Estimated by a model fitted to DFT

Within ML-HSE06, vanadium hopping between interstitial positions in 3C-SiC (space group F4̄3m) (1+ charge state) is found to have a migration barrier of 2.82 eV.